RaMgV2O7 [C2/m, monoclinic] / ML-r²SCAN / averaged LO-phonon energy ELO: 43.2 meV
Mg2SnGeN4 [Pmn21] / ML-r²SCAN / averaged LO-phonon energy ELO: 84.4 meV
C6H19N4O7P [P21, monoclinic] / ML-r²SCAN / averaged LO-phonon energy ELO: 52.7 meV
Sr2ZnHfSe5 [C2, monoclinic] / ML-r²SCAN / averaged LO-phonon energy ELO: 21.0 meV
Mg6Si3Sn2GeP12 [Pca21, orthorhombic] / ML-r²SCAN / averaged LO-phonon energy ELO: 45.2 meV
YbScSi2O7 [C2, monoclinic] / ML-r²SCAN / averaged LO-phonon energy ELO: 66.6 meV
(NO2)8BiSb7F48 [Immm, orthorhombic] / ML-r²SCAN / averaged LO-phonon energy ELO: 37.5 meV
BaPdF4 [I4/mcm, tetragonal] / ML-r²SCAN / averaged LO-phonon energy ELO: 33.8 meV
Li2S [P21] / ML-r²SCAN / averaged LO-phonon energy ELO: 55.2 meV
SrZnSbOBr2 [P21/m, monoclinic] / ML-r²SCAN / averaged LO-phonon energy ELO: 22.3 meV
Mg2LaTaO6 [P21/c] / ML-r²SCAN / averaged LO-phonon energy ELO: 67.9 meV
BiTlTeS6 [P-31c, trigonal] / ML-r²SCAN / averaged LO-phonon energy ELO: 21.7 meV
Cd2MgAsP [Cmc21, orthorhombic] / ML-r²SCAN / averaged LO-phonon energy ELO: 26.1 meV
YBSi2O7 [C2, monoclinic] / ML-r²SCAN / averaged LO-phonon energy ELO: 78.4 meV
YCoO2Se [Cmc21] / ML-r²SCAN / averaged LO-phonon energy ELO: 41.7 meV
Sr2Si5N8 [Pmn21, orthorhombic] / ML-r²SCAN / averaged LO-phonon energy ELO: 58.2 meV